Predictions of a model fitted to DFT for known or invented materials (not simulated directly).

Task: estimate the ML-DFT-HSE06 result for Lu2Ru2O5Se2 in R3m.
Answer: estimated band gap E_g 0.7 eV

Task: estimate the ML-DFT-HSE06 result for ordered Ga0.5In0.5Sc2Hf in Pm.
Answer: estimated band gap E_g 0.0 eV